| Crystal | Theory | Ideal work of separation (unrelaxed) [J/m^2] |
|---|---|---|
| Cu(110)/1L-SnSe2 | ML-r²SCAN+rVV10 | 3.69 |